ML-r²SCAN gives Nb6Al3Co16Si8 [P-4m2] a vibrational Helmholtz energy A_vib at 298 K of 15 meV/atom.
ML-r²SCAN gives TcFe₇ [P4/mmm, #123] a cohesive energy of 4.83 eV atom⁻¹.
ML-r2SCAN+rVV10 predicts that YLaF₂I₄ [P6̄m2, #187] has a DOS effective mass m_d* of the conduction band of 3.3 m₀.
ML-r²SCAN gives Pb2V2O7 [I4/mmm] a ρ of 6.36 g/cm3.
ML-r²SCAN predicts that Au₃Pd₂Mg₃ [Pmmm, #47] has an optical reflectivity R at 450 nm of 56.3 %.
ML-r2SCAN+rVV10 and r2SCAN gives Ca₁₈H₁₀C₁₆Se₉N₁₀ [Ima2, #46] a polaron effective mass m_p* (holes) of 3.7 m₀.
ML-r2SCAN+rVV10 and r2SCAN gives GaZn₂As₂NO₅ [P1̄, #2] an electron effective mass including polaronic renormalisation of 2.27 m₀.
ML-r2SCAN+U predicts that PdNi₇Mg₂₄O₃₂ [Pm3̄m, #221] has a μ_0M of 0.003 T.
ML-r²SCAN predicts that La2Sc2Zn43Pd5 [Fd-3m] has a Ranganathan–Ostoja-Starzewski anisotropy index of 0.099.
ML-r2SCAN+U predicts that GaPO₃ [Pnma, #62] has an estimated band-gap deformation potential dE_g/d ln V of 0.20 eV.
ML-r²SCAN predicts that Fe₅TiSi₃ [P4/mmm, #123] has a spin polarization ratio at the Fermi energy (absolute value) of 0.4 %.
ML-r²SCAN gives Hg2ScAlS5 [Cmc21] a maximum phonon wavenumber of 494 cm-1.
ML-r2SCAN+rVV10 gives AlInCdSe₄ [I4̄, #82] an elastic constant C13 of 32 GPa.
ML-r²SCAN gives Zn₆Pt₆La [Immm, #71] an optical reflectivity R at 550 nm of 56.9 %.
ML-r²SCAN gives Tc₄Co₉Fe₃Ge₁₆ [Pmmm, #47] a min(E_non-FM) − E_FM of -22 meV per magnetic atom.
ML-r2SCAN+rVV10 predicts that a-Si₀.₆₉Y₀.₃₁OxNy (N/(N+O) = 0.18) (remark: a learned potential made the glass) has a mean nearest-neighbour bond distance of 1.940 Å.